{"formula": "CaGeLa₂O₆", "sg": "C2/m", "xc": "ML-r2SCAN+U shifted to the HSE06 gap", "ideal PCE at 0.5 μm absorber thickness (direct transitions only) [%]": 0.0}
{"formula": "CuScSe₂", "sg": "P4̄2₁m", "xc": "ML-r2SCAN+rVV10 shifted to the HSE06 gap", "ideal PCE at 0.5 μm absorber thickness (direct transitions only) [%]": 20.3}
{"formula": "CsF₆NaSe", "sg": "P312", "xc": "ML-r2SCAN shifted to the HSE06 gap", "ideal PCE at 0.5 μm absorber thickness (direct transitions only) [%]": 0.0}
{"formula": "Cl₅I₂Rb₃Sr₂", "sg": "I4/mmm", "xc": "ML-r2SCAN+rVV10 shifted to the HSE06 gap", "ideal PCE at 0.5 μm absorber thickness (direct transitions only) [%]": 0.1}
{"formula": "CaFHgP", "sg": "P4/m", "xc": "ML-r2SCAN shifted to the HSE06 gap", "ideal PCE at 0.5 μm absorber thickness (direct transitions only) [%]": 20.2}
{"formula": "Ag₂O₄Rb₃", "sg": "Cmcm", "xc": "ML-r2SCAN shifted to the HSE06 gap", "ideal PCE at 0.5 μm absorber thickness (direct transitions only) [%]": 17.6}
{"formula": "F₂IRh", "sg": "C2/m", "xc": "ML-r2SCAN+rVV10 shifted to the HSE06 gap", "ideal PCE at 0.5 μm absorber thickness (direct transitions only) [%]": 9.4}
{"formula": "RbTlNpO4", "sg": "I4mm", "xc": "ML-r2SCAN shifted to the HSE06 gap", "ideal PCE at 0.5 μm absorber thickness (direct transitions only) [%]": 1.4}
{"formula": "AgI₃K₂", "sg": "Pnma", "xc": "ML-r2SCAN+rVV10 shifted to the HSE06 gap", "ideal PCE at 0.5 μm absorber thickness (direct transitions only) [%]": 0.2}
{"formula": "S₃SnTl₂", "sg": "P2₁/m", "xc": "ML-r2SCAN+rVV10 shifted to the HSE06 gap", "ideal PCE at 0.5 μm absorber thickness (direct transitions only) [%]": 20.2}
{"formula": "Cl₆CuF₉H₃Pd₂Ra₆", "sg": "P4/nmm", "xc": "ML-r2SCAN shifted to the HSE06 gap", "ideal PCE at 0.5 μm absorber thickness (direct transitions only) [%]": 2.3}
{"formula": "CaLa2MnO6", "sg": "P-1", "xc": "ML-r2SCAN+U shifted to the HSE06 gap", "ideal PCE at 0.5 μm absorber thickness (direct transitions only) [%]": 0.0}